Machine-learning estimates, not calculations

4H-SiC, complex formed by a substitutional selenium impurity at the carbon site and the hydrogen interstitial
functional: surrogate HSE
binding energy (positive if they attract) (between neutral defects): 2.39 eV

wurtzite GaN (P63mc), vacancy of Ga next to interstitial Cr
functional: surrogate HSE
binding energy (positive if they attract) (Fermi level at the valence band's top): 2.41 eV

θ-Al$_2$O$_3$, complex formed by a substitutional antimony impurity at the aluminum site and the carbon interstitial
functional: surrogate HSE
binding energy (positive if they attract) (Sb_Al(+1) + C_i(0) → Sb_Al–C_i(+1)): 1.27 eV

polar orthorhombic HfO$_2$ (Pca2$_1$), complex formed by a substitutional nitrogen impurity at the oxygen site and the vanadium interstitial
functional: estimated HSE
binding energy (positive if they attract) (Fermi level at the conduction band's bottom): -0.17 eV

ZrHfO$_4$ (Pc), complex formed by a substitutional tungsten impurity at the hafnium site and a substitutional zinc impurity at the hafnium site, compositionally ordered alloy
functional: ML-HSE
binding energy (positive if they attract) (W_Hf(+1) + Zn_Hf(-2) → W_Hf–Zn_Hf(-1)): 0.59 eV

diamond-cubic Ge, complex formed by a substitutional bismuth dopant and a substitutional tellurium dopant
functional: ML-estimated HSE
binding energy (positive if they attract) (Bi_Ge(+1) + Te_Ge(+2) + 2 e⁻ → Bi_Ge–Te_Ge(+1)): 0.33 eV

α-quartz SiO$_2$ (P3$_2$21), complex formed by a substitutional magnesium impurity at the silicon site and a silicon-site vacancy
functional: ML-predicted HSE
binding energy (positive if they attract) (Mg_Si(-2) + v_Si(-3) → Mg_Si–v_Si(-5)): -2.24 eV

2H-AlN, complex formed by a substitutional zinc impurity at the aluminum site and the carbon interstitial
functional: ML-predicted HSE
binding energy (positive if they attract) (between neutral defects): 2.65 eV

diamond cubic Si (Fd-3m), interstitial Co next to interstitial F
functional: ML-estimated HSE
binding energy (positive if they attract) (between neutral defects): 1.57 eV

monoclinic ZrO$_2$, complex formed by a substitutional hafnium impurity at the zirconium site and the iron interstitial
functional: ML-HSE
binding energy (positive if they attract) (Fermi level at the conduction band's bottom): 0.14 eV

quartz-type GeO$_2$, complex formed by a substitutional beryllium impurity at the germanium site and the manganese interstitial
functional: ML-estimated HSE
binding energy (positive if they attract) (Be_Ge(-2) + Mn_i(+1) → Be_Ge–Mn_i(-1)): 2.86 eV

InGaZnO4 (P2/m), Li on In's site next to Mg on Ga's site, an ordered alloy
functional: ML-predicted HSE
binding energy (positive if they attract) (Li_In(-1) + Mg_Ga(-1) → Li_In–Mg_Ga(-2)): -0.14 eV